Machine-learning estimates, not calculations

ML-estimated r2SCAN+rVV10 gives a Pd2Ge(10-10)/hexagonal C(0001) stack a work of separation of 0.54 J/m².

ML-estimated r2SCAN+rVV10 gives a tetragonal MoO2(001)/TiSi(110) stack a work of separation of 2.28 J/m².

ML-estimated r2SCAN+rVV10 predicts that an Al(110)/SrY2O4(001) stack (remark: this method failed a lab check: work of separation) has a work of separation of 1.4 J/m².

ML-estimated r2SCAN+rVV10 predicts that a Ti3InN(110)/RuSe2(100) stack (remark: this method failed a lab check: work of separation) has a work of separation of 3.35 J/m².

ML-estimated r2SCAN+rVV10 gives a LaCuO2(01-12)/TlSbTe2(0001) stack a work of separation of 0.34 J/m².

ML-estimated r2SCAN+rVV10 predicts that P63/mcm Mn5Ge3(10-10) on Pm-3n Nb3Au(110) has a work of separation of 3.81 J/m².

ML-estimated r2SCAN+rVV10 predicts that Fd-3m ZrW2(100) on P42/n Hf3Ge(100) has a work of separation of 4.94 J/m².

ML-estimated r2SCAN+rVV10 gives a HoTl(111)/ZrSi(010) stack a work of separation of 2.14 J/m².

ML-estimated r2SCAN+rVV10 predicts that a Ti2N(110)/PbI2(0001) [4H polytype] stack (remark: this method failed a lab check: work of separation) has a work of separation of 1.33 J/m².

ML-estimated r2SCAN+rVV10 predicts that a CuZn(110) coating on MnP-type NiSi(111) (remark: this method has passed no lab check, and failed one on pairs that react) has a work of separation of 2.94 J/m².

ML-estimated r2SCAN+rVV10 gives P63/mmc Ta4AlC3(0001) on C2/m TaSb2(10-1) a work of separation of 2.41 J/m².

ML-estimated r2SCAN+rVV10 predicts that Im-3m V(110) on P63mc CdSe(11-20) (remark: this method failed a lab check: work of separation) has a work of separation of 2.23 J/m².

ML-estimated r2SCAN+rVV10 predicts that Pm-3n Mo3Ge(100) on P6/mmm SrAg5(0001) has a work of separation of 2.47 J/m².

ML-estimated r2SCAN+rVV10 gives a SiTe2(0001)/Nb3B4(001) stack a work of separation of 3.01 J/m².

ML-estimated r2SCAN+rVV10 gives a Hf(10-10)/Ti(0001) stack a work of separation of 4.02 J/m².

ML-estimated r2SCAN+rVV10 predicts that I41/amd TiO2(101) on Pna21 MgGeN2(010) has a work of separation of 1.24 J/m².